ML estimates for possibly hypothetical materials (not simulated directly)

crystal & symmetry & case & theory & result \\
\hline
trigonal TmCuP$_2$Se$_6$ & P-31c & - & ML-r2SCAN+rVV10 & energy offset of the second conduction band from the first 0.01 eV \\
Ni2Ge & I4/mmm & - & ML-DFT (r2SCAN) & imaginary part of the interband dielectric function at 5 eV 9.6 \\
rhombohedral calcium hafnium germanide (CaHf$_2$Ge$_3$) & R-3m & - & ML-DFT (r2SCAN) & atomisation energy per atom 4.98 eV per atom \\
trigonal Ca$_4$ThAs$_7$Ir$_8$Pt$_3$ & P3m1 & - & ML-DFT (r2SCAN) & energetic preference for ferromagnetism over the lowest-lying alternative ordering 2 meV per magnetic atom \\
BeTe(110) covered by Co$_2$FeAl(100) & - & - & ML-r2SCAN+rVV10 & interfacial dipole energy -0.17 eV \\
Y2Pt3Sn & P21 & - & ML-DFT (r2SCAN) & volumetric mass density 11.7 g/cc \\
triclinic cesium plutonium vanadium oxide (CsPu$_2$V$_4$O$_{12}$) & P-1 & - & ML-DFT (r2SCAN) & DOS(E$_F$) 0.184 per eV per atom \\
orthorhombic TeThF$_3$ & P2$_1$2$_1$2$_1$ & - & ML-r2SCAN+U and HSE06 & maximum shear piezoelectric charge constant 13.5 pC/N \\
monoclinic Ge$_6$Gd$_3$ClN$_2$ & C2/m & - & ML-DFT (r2SCAN) & imaginary part of the interband dielectric function at 1.25 eV 11.8 \\
tetragonal BaPtZnGa$_2$ intermetallic & P4/nmm & - & ML-DFT (r2SCAN) & plasmonic figure of merit −ε′/ε″ at 633 nm 0.53 \\
Ti3Fe3B2W2O18 & Pmma & - & ML-r2SCAN+U shifted to the HSE06 gap & birefringence Δn at 589 nm 0.182 \\
monoclinic FrK$_3$As$_3$PSe$_{12}$ & P2$_1$ & - & ML-r2SCAN + spin-orbit coupling & spin splitting Δ$_{CB}$ 2.7 meV \\
monoclinic barium magnesium copper fluoride (BaMg$_2$Cu$_3$F$_{13}$) & P2$_1$ & 300 K & ML-DFT (r2SCAN) & cutoff frequency for 90% of the phonon heat transport 147 cm⁻¹ \\
rhombohedral GeSe & R3m & - & ML-r2SCAN+rVV10 & vibrational Helmholtz free energy at 200 K -7.9 meV/atom \\
triclinic Ge$_{10}$H$_{24}$Mn$_2$O$_{14}$ & P-1 & - & ML-r2SCAN+rVV10 & universal elastic anisotropy index 2.45 \\
K2UF8 & I4/mmm & - & ML-DFT (r2SCAN) & elastic constant C$_{12}$ 18 GPa \\
tetragonal cesium rubidium lithium antimonide (Cs$_2$RbLiSb$_2$) & I4$_1$md & - & ML-r2SCAN+rVV10 shifted to the HSE06 gap & static index of refraction (electronic only) 2.59 \\
trigonal strontium magnesium bismuth antimonide (SrMg$_2$BiSb) & P3m1 & - & ML-r2SCAN+rVV10 & vibrational Helmholtz free energy at 298 K -40 meV/atom \\
tetragonal indium molybdenum oxide (In$_2$MoO$_6$) & P4$_2$/mnm & - & ML-hybrid DFT (HSE06) & sub-gap reflectivity R 0.152 \\
triclinic VSeO$_3$ & P-1 & - & ML-HSE06+D3 & volume 13.3 Å^3/atom \\
tetragonal Ag$_8$Al intermetallic & I4/mmm & - & ML-DFT (r2SCAN) & bulk modulus (K) 106 GPa \\
orthorhombic Mg$_2$SbP$_3$ & Cmc2$_1$ & - & ML-DFT (r2SCAN) & v$_l$ 5.61 km/s \\
monoclinic indium arsenide (In$_4$As) & C2/m & - & ML-r2SCAN+rVV10 & speed of sound (transverse waves) 1.28 km/s \\
triclinic Cu$_{16}$FeGa$_{15}$Se$_{24}$S$_8$ & P1 & - & ML-DFT (r2SCAN) & maximum local magnetic moment 3.50 μ_B \\
tetragonal BSbSe$_4$ & I-4 & - & ML-r2SCAN+rVV10 shifted to the HSE06 gap & direct absorption edge (α = 10 μm⁻¹) 2.13 eV \\
orthorhombic K$_2$Mg$_4$Zr$_2$In$_9$Cu$_3$ & Cmmm & - & ML-DFT (r2SCAN) & imaginary part of the interband dielectric function at 5 eV 4.12 \\
tetragonal Ta$_2$W$_2$Re intermetallic & I4/mmm & - & ML-DFT (r2SCAN) & imaginary part of the interband dielectric function at 1 eV 33.5 \\
junction between In$_{0.4375}$Al$_{0.5625}$As$_{0.75}$P$_{0.25}$ and InAlP (In fraction 0.0625), (001) orientation, at the in-plane lattice constant of AlAs$_{0.25}$P$_{0.75}$ & - & - & ML-HSE06 + spin-orbit coupling & predicted band gap of In$_{0.0625}$Al$_{0.9375}$P 2.19 eV \\
orthorhombic cadmium cobalt telluride (Cd$_2$CoTe$_3$) & Imm2 & - & ML-r2SCAN+rVV10 & magnetisation μ$_{0M}$ 0.000 T \\
tetragonal francium cobalt chloride (Fr$_2$CoCl$_4$) & I4/mmm & - & ML-r2SCAN+U+rVV10 shifted to the HSE06 gap & n$_o$(589 nm) 1.77 \\
orthorhombic sodium lithium silver selenide (Na$_2$LiAgSe$_2$) & Ibam & - & ML-DFT (r2SCAN) & volume 21.3 Å^3/atom \\
monoclinic Ca$_4$Ga$_5$Sn$_2$ intermetallic & P2/m & - & ML-DFT (r2SCAN) & imaginary part of the interband dielectric function at 0.75 eV 39.5 \\